Machine-learning estimates, not calculations

At the ML-r²SCAN+rVV10 level, I4/mcm CuAl2(211) on Fm-3m Pt(100) shows an interfacial work of separation of 5.4 J/m².
According to ML-r²SCAN+rVV10, a film of Fe (110) (Im-3m) on Co2AlSi2 (0001) (P-3m1) has an interfacial work of separation of 4.01 J/m².
According to ML-r²SCAN+rVV10, a film of Cu3Au (111) (Pm-3m) on Sc5Si3 (0001) (P6_3/mcm) has an interfacial work of separation of 2.74 J/m².
According to ML-r²SCAN+rVV10, a film of Ir (100) (Fm-3m) on BaPdS2 (110) (Cmcm) (remark: this method failed a lab check: work of separation) has an interfacial work of separation of 2.05 J/m².
At the ML-r²SCAN+rVV10 level, a film of TaB (001) (Cmcm) on TiN (100) (Fm-3m) shows an interfacial work of separation of 3.16 J/m².
According to ML-r²SCAN+rVV10, a film of YSi (111) (Cmcm) on In (110) (I4/mmm) has an interfacial work of separation of 1.39 J/m².
According to ML-r²SCAN+rVV10, Sr(111) on TaN(10−10) (tungsten carbide structure) (remark: this method has passed no lab check, and failed one on pairs that react) has an interfacial work of separation of 2.02 J/m².
According to ML-r²SCAN+rVV10, a film of YGe (111) (Cmcm) on PtTe2 (0001) (P-3m1) has an interfacial work of separation of 0.99 J/m².
At the ML-r²SCAN+rVV10 level, a film of Sb2Te (0001) (P-3m1) on Na3OCl (100) (Pm-3m) (remark: this method failed a lab check: work of separation) shows an interfacial work of separation of 0.42 J/m².
According to ML-r²SCAN+rVV10, a film of Zn (0001) (P6_3/mmc) on Ag2F (10-10) (P-3m1) has an interfacial work of separation of 1.45 J/m².
At the ML-r²SCAN+rVV10 level, Pm-3m TiRu(100) on Fm-3m Ac(111) shows an interfacial work of separation of 3.39 J/m².
According to ML-r²SCAN+rVV10, a film of Ge (111) (Fd-3m) on AlAs (111)B (F-43m) has an interfacial work of separation of 1.58 J/m².
According to ML-r²SCAN+rVV10, Fm-3m NaF(100) on P4/nmm PrOBr(001) has an interfacial work of separation of 0.19 J/m².
At the ML-r²SCAN+rVV10 level, a film of TiAl3 (101) (I4/mmm) on CoPt (100) (P4/mmm) shows an interfacial work of separation of 4.35 J/m².
According to ML-r²SCAN+rVV10, a film of CuSe2 (010) (Pnnm) on CdP2 (110) (Pna2_1) (remark: this method failed a lab check: work of separation) has an interfacial work of separation of 0.62 J/m².
At the ML-r²SCAN+rVV10 level, an Ir (001) coating on SnO2-terminated cubic perovskite-structured BaSnO3 (001) (remark: this method failed a lab check: a work of adhesion's change between two substrates) shows an interfacial work of separation of 2.37 J/m².
At the ML-r²SCAN+rVV10 level, a film of Bi (0001) (R-3m) on Na2O (110) (Fm-3m) (remark: this method failed a lab check: work of separation) shows an interfacial work of separation of 0.47 J/m².
At the ML-r²SCAN+rVV10 level, R-3m GeSb2Te4(0001) on P-3m1 MgCl2(0001) shows an interfacial work of separation of 0.19 J/m².
At the ML-r²SCAN+rVV10 level, a film of Ni3B (010) (Pnma) on TiB2 (0001) (P6/mmm) shows an interfacial work of separation of 5.98 J/m².
At the ML-r²SCAN+rVV10 level, a film of HoTl (110) (Pm-3m) on BP (110) (F-43m) (remark: this method failed a lab check: work of separation) shows an interfacial work of separation of 2.15 J/m².
According to ML-r²SCAN+rVV10, P-6m2 NbN(10-12) on F-43m GaAs(100) (remark: this method failed a lab check: work of separation) has an interfacial work of separation of 3.04 J/m².
At the ML-r²SCAN+rVV10 level, a film of Nb5B6 (010) (Cmmm) on GaO2H (100) (Pnma) (remark: this method failed a lab check: work of separation) shows an interfacial work of separation of 2.09 J/m².
According to ML-r²SCAN+rVV10, a film of Ta4AlC3 (0001) (P6_3/mmc) on YAlO3 (110) (Pnma) (remark: this method failed a lab check: work of separation) has an interfacial work of separation of 1.97 J/m².
According to ML-r²SCAN+rVV10, a Nb (110) coating on Co2Si-structured Ni2Si (210) (remark: this method has passed no lab check, and failed one on pairs that react) has an interfacial work of separation of 4.37 J/m².